Estimates, from a fitted model

For each compound: ML-estimated elastic constant C11 [gigapascals]; ML-estimated enthalpy of formation from the elements [eV/atom]; ML-estimated mean atomic volume [Å^3]
Na3ReSeO4 = 56, -1.75, 17.27
LuCo2B2C = 319, -0.49, 10.46
Na1.656K0.144Mo6Se6 = 50.1, -0.69, 21.5
TaTe = 82, -0.32, 23.8
Mn2.43Fe0.47Ca0.12Al1.23In0.75Si3O12 (space group Ia-3d) = 281, -2.77, 10.39
K0.95Na0.05CsCl2 = 36.6, -2.27, 34.9
SeF6 = 8.9, -1.62, 14.77
FeGa4 (space group Im-3m, no. 229) = 171, -0.18, 16.64